Provenance: each value below was estimated by a machine-learned model emulating the named method, and none was calculated or measured. Some random noise has been added.

In the ML-predicted HSE06 description of a vacancy decorated with two Zn and one S on adjacent substitutional sites in Ge (Fd-3m), the total binding energy (energy released on assembling the neutral cluster from isolated neutral defects) is about 4.23 eV.
Evaluating the pair stabilization energy (energy saved by combining two neutral defects into a neutral complex) for the nearest-neighbour pair of an interstitial Cr atom and the Pt_Ge substitutional defect in SiGe with ML-predicted HSE06 gives about 1.2 eV.
Turning to a pair of adjacent defects in silicon comprising N substituting for Si and the In_Si substitutional defect, the ML-predicted HSE06 neutral-pair binding energy amounts to about 1.9 eV.
For the binding energy (cost of moving the two defects far apart, all species neutral) for a defect pair in SiGe, ordered as zinc blende (the real alloy is random) with the Sr_Si substitutional defect next to the Cr interstitial, the ML-predicted HSE06 value is about 2.2 eV.
We consider a single Ga3V defect in Si (remark: all defects neutral), for which the ML-predicted HSE06 overall binding energy is 3.9 eV.
Here the defect-pair binding energy (all species neutral, positive for attraction) for N on the Ge sublattice directly beside the Ni_Ge substitutional defect in Ge (Fd-3m) is given by ML-predicted HSE06 as about 1.6 eV.
Modelling the Hf_i defect adjacent to the B_i defect in SiGe, ordered as zinc blende (the real alloy is random) with ML-predicted HSE06, one finds that the neutral-pair binding energy is 2.1 eV.
Estimated sequential binding energy (energy with which the preformed neutral cluster holds one further neutral interstitial) for Ge (Fd-3m) containing Mn at an interstitial site attached to the vacancy-dopant cluster Te4V (ML-predicted HSE06): 1.3 eV.
When the F interstitial with Ba occupying one Ge site as its nearest neighbour in Ge (Fd-3m) (remark: all defects neutral) is treated with ML-predicted HSE06, the defect-defect binding energy is 1.96 eV.
This section concerns one Li atom in place of a host Si atom with Au at an interstitial site as its nearest neighbour in SiGe (F-43m), whose association energy (energy released on pairing, with all species neutral) in ML-predicted HSE06 is 3.2 eV.
With the ML-predicted HSE06 functional, the binding energy of the added interstitial for the complex formed when Ta at an interstitial site joins the In3V cluster in germanium (remark: all defects neutral) works out to about 2.1 eV.
